Provenance: each value below was estimated by a machine-learned model emulating the named method, and none was calculated or measured. Some random noise has been added.

We report the ML-predicted r2SCAN bulk-to-interface segregation energy for In occupying one Si site located at the Si(111)/BeAu boundary (remark: an idealized interface) as about -0.81 eV.
This section concerns Ge at a site normally held by Si at the TiN/Si(110) interface (remark: an idealized interface), whose best-site segregation energy in ML-predicted r2SCAN is -0.4 eV.
According to ML-predicted r2SCAN, the bulk-to-interface transfer energy (dopant energy at the best interface site minus that in the semiconductor) for S occupying one Si site at the interface of Si(111) with an overlayer of PdH (remark: an idealized interface) equals -1.4 eV.
Within the ML-predicted r2SCAN approximation, the segregation energy per dopant atom for Zn on the Ge sublattice at the Ge(001) face beneath a layer of VSi2 (remark: an idealized interface) takes the value -0.6 eV.
The interface segregation energy that ML-predicted r2SCAN assigns to substitutional Al on the Ge site at the ScAs (rock salt)/Ge(111) interface (remark: an idealized interface) is -0.6 eV.
